Surrogate-model predictions for real and hypothetical materials (not simulated directly).

When CsSc4SnI9Br6 (P-3m1) is calculated with ML-r2SCAN+rVV10, the hole eff. mass (c direction) is 7.5 m_e.